Machine-learning estimates, not calculations

[surrogate r2SCAN+rVV10] hcp Lu(0001) on a rhombohedral Ba3Nb2O8(0001) substrate (remark: this method failed a lab check: work of separation): work per unit area to separate the interface into two free surfaces = 0.8 J m⁻²
[surrogate r2SCAN+rVV10] orthorhombic AlTaO4(001) on a trigonal MgBr2(0001) substrate: work per unit area to separate the interface into two free surfaces = 0.2 J m⁻²